| crystal | symmetry | system | theory | remark | result |
|---|---|---|---|---|---|
| Cs2InIF8 | #8 | - | ML-HSE06 | - | predicted E_gap 4.42 eV |
| CuPt3O4(110) slab | #223 | - | ML-r2SCAN | - | work function 5.53 eV |
| TiSnTe6 | C2/m | Sn vacancy, in the growth that favours it most | ML-r2SCAN+rVV10 with HSE06 band edges | further charges may be stable | formation energy with the Fermi level at midgap 0.77 eV |
| melt-quenched amorphous SiC0.25 (density 2.208 g/cm³) | - | - | ML-r2SCAN+rVV10 | a learned potential made the glass | E_form 0.34 eV atom⁻¹ |
| orthorhombic perovskite GdGaO3(001)/cubic InAs(110) | - | - | ML-r2SCAN+rVV10 with HSE06 band edges | 4f levels left out | valence band offset of GdGaO3 with respect to InAs -2.78 eV |
| hafnium diboride | #191 | B and Hf on each other's sites, charge: 0 | ML-r2SCAN | - | ΔE for site exchange of a nearby atom pair 14.24 eV |
| LiTlSeO4(11-20) slab | #173 | - | ML-r2SCAN | - | IP 7.02 eV |
| Mg3In5Co6 | #25 | - | ML-r2SCAN | - | Drude plasma frequency 2.71 eV |